Calculated results with some random noise added

Compound, Symmetry, System, Functional, Remark, Result
Al₂O₃, R-3c, "diffusion of interstitial Co, corundum, 1+ charge state, unpaired electrons: 2", approximate HSE06, -, migration energy for two-dimensional diffusion in the (0 0 1) plane 3.14 eV
m-HfO₂, -, substitutional Sc impurity at the Hf site paired with a substitutional Mg impurity at the Hf site, approximate HSE06, the host may rearrange around Mg_Hf–Sc_Hf(+2); the host may rearrange around Mg_Hf(+1); the host may rearrange around Sc_Hf(+1), "binding energy of the complex ((Mg(Hf)–Sc(Hf))²⁺ formed from Mg(Hf)⁺ + Sc(Hf)⁺, positive means attraction) 1.03 eV"
4H-SiC, -, substitutional O impurity at the C site paired with a substitutional As impurity at the Si site, approximate HSE06, -, "binding energy of the complex (Fermi level at the conduction band minimum, positive means attraction) 2.27 eV"
wurtzite GaN, -, H interstitial paired with a substitutional Zn impurity at the Ga site, approximate HSE06, -, "binding energy of the complex (neutral pair from neutral constituents, positive means attraction) 4.31 eV"
ordered Hf₀.₅Zr₀.₅O₂, Pc, "O interstitial paired with a H interstitial, ordered alloy", approximate HSE06, -, "binding energy of the complex ((Hᵢ–Oᵢ)²⁺ formed from Hᵢ⁺ + Oᵢ⁺, positive means attraction) 0.1 eV"
alpha-quartz SiO2, P3221, C on O's site next to C on O's site, approximate HSE06, C_O–C_O(-2) has rearranged away from the named sites, (2-/-) thermodynamic transition level above the valence band edge 6.99 eV